- TiPu4S10 (I4/m): ML-r2SCAN mean atomic volume 21.7 Å3/atom
- C$_{18}$H$_{20}$B$_2$Cl$_6$MnO$_{12}$Sb (P$\bar{1}$): ML-r²SCAN+rVV10 mean atomic volume 11.6 Å3/atom